Approximate values from a learned model for materials that may not exist:

When a MnO₂(101) [P4₂/mnm]/MgF₂(100) [P4₂/mnm] junction, lattice match 2 is calculated with ML-r2SCAN+rVV10 with HSE06 band edges, the valence offset (film less substrate) is 3.4 eV.
We ran an ML model of the study of a defect (r2SCAN+rVV10, against HSE06's band edges) on Ge on As's site in Sr3As2 (Ia-3) (remark: further charges may be stable) and found that its defect's formation energy in mid-gap, under the growth that favours it is 1.1 eV.
We ran ML-HSE06 with spin–orbit coupling on the In₀.₄₃₇₅Ga₀.₅₆₂₅Sb–In₀.₁₂₅Al₀.₁₂₅Ga₀.₇₅Sb heterointerface on GaSb(001) (remark: this method failed a lab check) and found that its hole barrier from the first layer into the second is 0.2 eV.
We ran ML-HSE06 on the (100) surface plane of Ga2 Ge1 Se4 (C2/m) (from the bulk band edges) and found that its ionization potential is 4.9 eV.
When the (110) surface plane of H2 O2 P1 Rb1 (C2/c) (from the bulk band edges) is calculated with ML-HSE06, the ionization potential is 6.9 eV.
We ran ML-r2SCAN+rVV10 with HSE06 band edges on a ZnO(112̄0) [P6₃mc]/PrOI(001) [P4/nmm] junction (remark: 4f levels left out) and found that its valence offset (film less substrate) is 0.4 eV.
When Ac1 N1 O10 Se2 Sn2 (P1̄) is calculated with ML-r2SCAN (remark: without LO-TO splitting), the highest zone-center phonon frequency is 1096 cm⁻¹.
When Cu1 Pt1 Rh1 Zr1 (Pmmm) is calculated with ML-r2SCAN+rVV10, the estimated band gap is 0.0 eV.
When Hf4TiNb2Si6Se6 (Fmm2) is calculated with ML-r2SCAN, the estimated band gap is 0.0 eV.
We ran an ML model of the study of adsorption in HSE06+D4 (starting from r2SCAN's structures) on the (001) surface plane of Pd1 Sn8 Sr2 (P4/mmm) and found that its adsorption energy of CH3 by HSE06+D4 is 0.8 eV.
When As1 Sb1 Sr3 (P2₁/c) (T = 300 K) is calculated with ML-r2SCAN, the isotopically pure lattice thermal conductivity is 1.0 W/(m K).
We ran ML-r2SCAN+rVV10 on As3 Pt1 (P2₁/m) and found that its plasma frequency is 3.8 eV.
When In2MoO6 (P42/mnm) is calculated with ML-r2SCAN, the mean electron effective mass is 0.7 electron masses.
When Ag1 Ir1 V2 (P4/mmm) is calculated with ML-r2SCAN, the formation energy is -0.2 eV per atom.
When melt-quenched amorphous Ti₀.₄₇Te₀.₂₈As₀.₁₃Se₀.₁₂ is calculated with ML-r2SCAN with HSE06's shift (remark: a learned potential made the glass; this method failed a lab check), the estimated Tauc gap is 1.9 eV.
We ran ML-r2SCAN on the (010) surface of Zr2HfAg3 (Cmmm) and found that its surface energy is 1.5 J/m².